1. AgNbMoO6 (space group P-31c): ML-DFT (r2SCAN) hole effective mass mp* 1.11 m0
2. manganese tin selenide Mn₄SnSe₂ (space group I4/mmm): ML-DFT (r2SCAN) estimated E_gap 0.58 eV
3. RaCa₆I₄N₃Cl (space group P2₁): ML-DFT (r2SCAN) electron effective mass 0.60 m0
4. Mg₂Se₃O₈ (space group I4₁/a): ML-DFT (r2SCAN) bulk modulus K 51.6 GPa
5. Ti2TaMo6 (space group R3m): ML-DFT (r2SCAN) estimated E_gap 0.00 eV
6. β-magnesium sulfate: ML-DFT (r2SCAN) bulk modulus K 73 GPa
7. strontium neodymium indium oxide SrNdInO₄ (space group Cmcm): ML-hybrid DFT (HSE06) (remark: 4f levels left out) estimated E_gap 3.81 eV
8. amorphous Si48La25Ta20Sc7 oxide: an ML model of a learned potential density ρ 4.62 g cm⁻³
9. copper containing dissolved cadmium at 850 kelvin: ML-DFT (r2SCAN) free energy of grain boundary segregation -0.49 eV
10. EuPdIn4 (space group Pmm2), Pd migration by the interstitial mechanism, path: the easiest: ML-r2SCAN on a learned potential's paths migration energy 0.61 eV
11. Ba24Zr5MoO36 (space group P-3): ML-hybrid DFT (HSE06) estimated E_gap 1.89 eV
12. amorphous B60Si40 oxynitride with 33% N: ML-r2SCAN+rVV10 (remark: a learned potential made the glass) modulus of elasticity 71 GPa